Rough figures, taken from calculations and perturbed at random.

The value we adopt for the approximate r²SCAN interfacial segregation energy relative to bulk In0.5Al0.5P of Fe substituting for Al, Ga or In at the In0.5Al0.5P/In0.5Ga0.5P(001) interface (2D concentration of 1.55×10¹⁴ atoms per cm²) is about -0.05 eV.
The approximate r²SCAN interfacial segregation energy relative to bulk Al0.5Ga0.5As for interfacial As-site P in the Al0.5Ga0.5As/GaAs(001) heterostructure (2D concentration of 0.78×10¹⁴ atoms per cm²) is about 0.0 eV.
Note that the approximate HSE interfacial segregation energy relative to bulk GaSb for interfacial Ga-site Al in the InAs/GaSb(001) heterostructure (2D concentration of 1.33×10¹⁴ atoms per cm²) is 0.00 eV.
The E(impurity at interface) − E(impurity in bulk Ge) obtained with approximate r²SCAN for Tl in place of Ge or Si at the interface of Ge on Si(110) (0.8×10¹⁴ per cm²) is about 0.06 eV.
The table lists the approximate HSE interfacial segregation energy relative to bulk AlAs for substitutional Mg on the Al or Ga site at the AlAs/GaAs(001) heterointerface (2D concentration of 1.56×10¹⁴ atoms per cm²) as -0.1 eV.
Method: approximate r²SCAN; property: interfacial segregation energy relative to bulk Si0.75Ge0.25; structure: Al substituting for Ge or Si at the Si0.75Ge0.25/Si(001) heterointerface (2D concentration of 0.84×10¹⁴ atoms per cm²) (remark: the alloy is an ordered stand-in); value: 0.10 eV.
Density functional theory with approximate HSE puts the E(impurity at interface) − E(impurity in bulk Si) for the Ge/Si(110) heterostructure with an interfacial Ge or Si atom replaced by Sn (2D concentration of 1.59×10¹⁴ atoms per cm²) at about 0.03 eV.
At the approximate HSE level, the interfacial segregation energy relative to bulk GaAs for Be in place of Ga or In at the interface of In0.25Ga0.75As on GaAs(001) (1.56×10¹⁴ per cm²) is about -0.06 eV.
What does approximate r²SCAN give for the interfacial segregation energy relative to bulk Si0.5Ge0.5 of Sb substituting for Ge or Si at the Si0.5Ge0.5/Si(110) heterointerface (2D concentration of 0.6×10¹⁴ atoms per cm²) (remark: the alloy is an ordered stand-in)? about 0.0 eV.
Using approximate r²SCAN, we find that the interfacial segregation energy relative to bulk Si0.75Ge0.25 for interstitial lithium at the interface of silicon grown on (001)-oriented Si0.75Ge0.25 (2D concentration of 0.83×10¹⁴ atoms per cm²) (remark: the alloy is an ordered stand-in) is 0.01 eV.
